Machine-learning estimates for possibly hypothetical materials (not first-principles results)

With ML-r²SCAN+U, we obtain for Cu₅Ta₃O₁₀ (C2/m) (temp. 300 K) a phonon thermal conductivity of the isotopically pure crystal of 2.16 W/(m K).
Calculations on Li₂Be₂TeSeS (R3) (temp. 300 K) with ML-r²SCAN+rVV10 yield a phonon thermal conductivity of the isotopically pure crystal of 13.6 W/(m K).
Calculations on a neutral N vacancy in AlZr7N8 (Fm-3m) (N-rich) with ML-r²SCAN yield an energy of formation of 3.09 eV.
Calculations on amorphous Co78B12Hf10 with ML-r²SCAN (remark: a learned potential made the glass; the modulus is about 15% above a fully relaxed glass's) yield an elastic modulus of 159 GPa.
Calculations on a Ba₅Sn₈O₂₁(100) slab (C2/c) (from the bulk band edges) with ML-r²SCAN yield an ionization potential of 4.41 eV.
Calculations on (OF2)(SF6) (P1) with ML-HSE yield a predicted bandgap of 5.96 eV.
Calculations on CaMg₂N₂(0001) (P3̄m1) covered by In(101) (I4/mmm) with ML-r²SCAN+rVV10 (remark: this method failed a lab check) yield a separation work of 0.83 J/m².
With ML-r²SCAN+rVV10, we obtain for the (11-26) surface of Ba2SbAt (R-3m) an ionization potential of 3.44 eV.
Calculations on Ta₂AlC in contact with β-Ga₂O₃(100) with ML-r²SCAN with HSE06 band edges (remark: this method failed a lab check) yield an Ec − EF at the interface of 0.10 eV.
Calculations on P42/mnm RuO2(101) on Pna21 MgGeN2(100) with ML-r²SCAN+rVV10 with HSE06 band edges (remark: this method failed a lab check) yield an Ec − EF at the interface of 2.43 eV.
With ML-r²SCAN with HSE06's shift, we obtain for non-crystalline 87ZrO₂–13SiO₂ (mol%) (remark: a learned potential made the glass; this method failed a lab check) a predicted Tauc optical gap of 5.17 eV.
With ML-r²SCAN, we obtain for Pt₃PdAl₄ (R3) a bulk modulus of 191 GPa.
Calculations on a CrAsS₃(113̄) slab (C2/m) with ML-r²SCAN+rVV10 yield an ionization potential of 5.39 eV.
Calculations on a neutral O-site vacancy in Nd₂Ge₂O₇ (Fd3̄m) (O-rich growth conditions) with ML-r²SCAN yield an energy of formation of 5.27 eV.
With ML-r²SCAN, we obtain for Hf₃Ni deposited on a-ZrO₂ (remark: a learned potential made the glass) an unrelaxed W_sep of 4.28 J/m².
Calculations on non-crystalline 44Y₂O₃–37.3GeO₂–13.4WO₃–5.2Al₂O₃ (mol%) with ML-r²SCAN with HSE06's shift (remark: a learned potential made the glass; this method failed a lab check) yield a predicted Tauc optical gap of 4.70 eV.